A fitted model's guesses (not simulated directly).

Calculations on ScHfSi₂ (Immm) with ML-r²SCAN yield an interband part of Im ε(ω) at a photon energy of 3 eV of 14.7.
With ML-r²SCAN, we obtain for CaNi₅ (P-62m) an interband part of Im ε(ω) at a photon energy of 3 eV of 10.3.
With ML-r²SCAN, we obtain for Mn₂Pd₈Zn (P3m1) an interband part of Im ε(ω) at a photon energy of 3 eV of 12.9.
Calculations on Pd₂In₂Cu₃ (Immm) with ML-r²SCAN yield an interband part of Im ε(ω) at a photon energy of 3 eV of 8.9.
Calculations on Sr₂Ca₂AgSn₂Au (F-43m) with ML-r²SCAN yield an interband part of Im ε(ω) at a photon energy of 3 eV of 8.9.
Calculations on Zr₃CN₂ (Immm) with ML-r²SCAN yield an interband part of Im ε(ω) at a photon energy of 3 eV of 3.25.
With ML-r²SCAN, we obtain for Sr₃CaY₄Ni₈Ir₄Rh₁₂ (P2₁/c) an interband part of Im ε(ω) at a photon energy of 3 eV of 12.9.
With ML-r²SCAN, we obtain for Y2Cu3Al3 (Pmmm) an interband part of Im ε(ω) at a photon energy of 3 eV of 12.3.